According to ML-r²SCAN+rVV10, Ag2BTeSe4 in P1 has a N(E_F) of 0.271 per eV per atom. At the ML-r2SCAN level, monoclinic As4FeSe8 in C2/m, no. 12 shows a N(E_F) of 0.199 per eV per atom. At the ML-r2SCAN level, orthorhombic Ag2CdMg4PrY in Cmmm, no. 65 shows a N(E_F) of 0.605 per eV per atom. According to ML-r2SCAN, tetragonal InMg2OPt in I4mm, no. 107 has a N(E_F) of 0.227 per eV per atom. At the ML-r2SCAN level, V10Ga5Te3Ir2W5 in P4/mmm shows a N(E_F) of 0.500 per eV per atom. At the ML-r²SCAN+rVV10 level, hexagonal Al2N3 in P6_3/mmc, no. 194 shows a N(E_F) of 0.202 per eV per atom. According to ML-r2SCAN, monoclinic Co4Fe4V2Zn3 in C2/m, no. 12 has a N(E_F) of 0.607 per eV per atom. According to ML-r2SCAN, Ti4C2SeTe in P-6m2 has a N(E_F) of 0.268 per eV per atom.